Machine-learning estimates, not calculations

We ran ML-predicted r²SCAN+rVV10 on a film of trigonal Ni2In3(0001) on orthorhombic Sr3As4(010) (remark: this method failed a lab check: work of separation) and found that its work of separation W_sep is 1.17 J m-2.
We ran ML-predicted r²SCAN+rVV10 on a film of cubic niobium(100) on orthorhombic nickel monosilicide (001) and found that its work of separation W_sep is 4.68 J m-2.